Machine-learning estimates, not calculations

Formula & Functional & Remark & Interface separation energy [J/m^2] \\
\hline
PbCl$_2$(100) with a CoGa$_3$(001) overlayer & ML-r2SCAN+rVV10 & this method failed a lab check: work of separation & 0.9 \\
Sr$_3$Ti$_2$O$_7$(001) with a CaF$_2$(110) overlayer & ML-r2SCAN+rVV10 & - & 0.6 \\